Surrogate-model predictions

a V (110)/TiSi (210) stack was studied in surrogate r²SCAN+rVV10 (remark: this method has passed no lab check, and failed one on pairs that react), where its work of separation W_sep equals 4.13 J m⁻². Within surrogate r²SCAN+rVV10, a PdSe2 (001) [Pbca]/InP (100) [F-43m] stack is found to have a work of separation W_sep of 0.64 J m⁻². R-3m Bi(01-12) on Pnma Ni2Si(100) was studied in surrogate r²SCAN+rVV10, where its work of separation W_sep equals 2.02 J m⁻². a BaMoO3 (100) [Pm-3m]/NbIr3 (110) [Pm-3m] stack was studied in surrogate r²SCAN+rVV10, where its work of separation W_sep equals 3.08 J m⁻².